formula, space group, method, remark, result
"Cr–Ni–Si–H glass (41 at.% Cr, 10 at.% Ni, 31 at.% Si and 18 at.% H, 2.181 g/cm3)", -, ML-r2SCAN, a learned potential made the glass, static dielectric constant 15.8
Ti4GaC2S, P-6m2, ML-r2SCAN, -, predicted VBM–CBM gap 0.00 eV
VSnS3, P-1, ML-HSE06, -, predicted VBM–CBM gap 0.75 eV
Bi3InS6 (10-2) surface, P2_1/m, ML-r2SCAN+rVV10, -, surface energy 0.38 J/m²
"Ga–Si–N–H glass (51 at.% Ga, 29 at.% Si, 10 at.% N and 10 at.% H, 2.162 g/cm3)", -, ML-r2SCAN+rVV10, a learned potential made the glass, formation energy E_f 0.01 eV per atom
rhombohedral Sb2TeSe2(0001) covered by trigonal Ni2In3(0001), -, ML-r2SCAN+rVV10, this method failed a lab check, work of interfacial separation 0.62 J/m²
"Hf-Al-Y-O-N glass (cation ratio Hf:Al:Y = 54:32:14, N/(N+O) = 0.54)", -, ML-r2SCAN+rVV10, a learned potential made the glass, formation energy E_f -2.48 eV per atom
PdAs2 on H-terminated diamond(110), -, ML-r2SCAN with HSE06 band edges, this method failed a lab check, n-type barrier height 4.91 eV
Tl(0001)–KCl(001) interface, -, ML-r2SCAN+rVV10, this method failed a lab check, work of separation (WoS) 0.24 J/m²
KGaS2, I4/mcm, ML-r2SCAN, -, high-frequency dielectric constant 4.24
ScCdSbTe (0001) surface, P6_3mc, ML-r2SCAN+rVV10, -, surface energy 0.59 J/m²
Ce(111) on YF3(001) (β-YF3 structure), -, ML-r2SCAN+rVV10, this method failed a lab check, work of separation (WoS) 1.06 J/m²
AgPd6PtS8, P-4, ML-HSE06, -, predicted VBM–CBM gap 0.05 eV
amorphous Ta83Hf11Zn6 oxide, -, ML-r2SCAN with HSE06's shift, a learned potential made the glass; this method failed a lab check, predicted Tauc gap energy ET 4.70 eV
Ca2Cu5SiPt10, R-3m, ML-r2SCAN, -, predicted VBM–CBM gap 0.00 eV
Au(001)–SrO-terminated SrTiO3(001) interface, -, ML-r2SCAN+rVV10 with HSE06 band edges, -, n-type barrier height 1.93 eV